A fitted model's guesses for real and hypothetical materials (not first-principles results).

ML-r2SCAN run on Li3SbS2 (space group R32) finished: ε_∞ = 6.39
ML-r2SCAN run on Hg6PaAc4Rb5O17 (space group No. 15) finished: electronic contribution to the dielectric constant from r2SCAN = 3.64